Estimates, from a fitted model

# ML-estimated volume per atom [Å³]
EuGeSn<sub>3</sub>: 26
NdP<sub>5</sub>: 21
TbTi6H5O8: 9.5
Ca4Mn3Al3CO15: 11.5
Rb2MnSeO4F3: 16.8
Sn2SeO3F2: 15.7
Ga<sub>3</sub>GdMn<sub>4</sub>O<sub>10</sub>: 11.8
H5SnC2SO6Cl: 11.8
Au<sub>5</sub>Pd: 16.5
YScGe<sub>2</sub>O<sub>7</sub>: 12.8
AgH5Cl2O6F4: 11.9
HBr<sub>3</sub>O<sub>8</sub>: 14.3
Na<sub>2</sub>Zr<sub>2</sub>NiH<sub>6</sub>: 11.2
RbSr<sub>2</sub>S<sub>2</sub>ClO<sub>4</sub>F<sub>6</sub>: 16.8
La<sub>0.1</sub>Eu<sub>0.9</sub>In<sub>4</sub>Au<sub>2</sub>: 23
cubic Re<sub>3</sub>P<sub>7</sub> (#229): 14.5